# Learned estimates of DFT results for materials that may not exist

ML-DFT (r2SCAN) predicts that CaIrAl11 in C2/m, no. 12 has a speed of sound (transverse waves) of 3.39 km/s.
ML-r2SCAN with spin–orbit coupling predicts that C5H5CdIrN6O in P21/c, no. 14 has a SOC-corrected r2SCAN band gap of 3.31 eV.
ML-DFT (r2SCAN) gives Sr2CdO3 in Pnma, no. 62 (at 300 K) an isochoric heat capacity Cv of 2.30 MJ/(m³ K).
ML-DFT (r2SCAN) gives Ti4InP2 in R-3m a max. plasma freq. of 2.90 eV.
ML-vdW-DF-cx predicts that MgSe2 in P-3m1 has a cell volume per atom of 22.3 Å^3/atom.
ML-DFT (r2SCAN) predicts that MgCd3As3 in Imm2, no. 44 has a Young modulus of 47.3 GPa.
ML-hybrid DFT (HSE06) gives Al_Sc in ordered Sc0.75Ga0.25N in Cm, no. 8 (remark: further charges may be stable) a transition level ε(0/1-) measured down from the CBM of 0.01 eV.
ML-r2SCAN shifted to the HSE06 gap gives Na3GeSi3O9F in C2/m a n(0) of 1.519.
ML-r2SCAN+rVV10 gives Pd2RhSe6 in C2/m, no. 12 a lowest principal unscreened plasma frequency of 1.97 eV.
ML-DFT (r2SCAN) predicts that TiIrB3 in Imm2, no. 44 has an interband contribution to ε_2 at 2 eV of 22.2.
ML-r2SCAN+rVV10 gives BaSrZnSe3 in Pnma, no. 62 an energy separation ΔE to the next valence band of 0.001 eV.
ML-DFT (r2SCAN) gives CaSnC in P21/m, no. 11 a N(E_F) of 0.218 per eV per atom.
ML-r2SCAN+rVV10 predicts that Sr12Mg6TiSi2Se24 in P1, no. 1 has a vibrational free energy F_vib at T = 100 K of 22.3 meV atom⁻¹.
ML-r2SCAN+rVV10 gives CrPS4 in C2/m, no. 12 (at 300 K) an isochoric heat capacity Cv of 1.73 MJ/(m³ K).
ML-r2SCAN+rVV10 gives K4Mg6Ge8As13P3 in Pc, no. 7 (at 300 K) a frequency ω at which the normalized cumulative κ_L reaches 50% of 35.7 cm^-1.
ML-r2SCAN+U shifted to the HSE06 gap gives Ag3CrF6 in R-3c, no. 167 a n(0) of 1.67.